Surrogate-model predictions

Compound  Symmetry  Case  Functional  Remark  Ε(+1/0) measured down from the conduction band edge [eV]
monoclinic HfO2  P21/c  interstitial H paired with an extra, interstitial Mn atom  surrogate HSE06  shallow levels aren't counted  2.05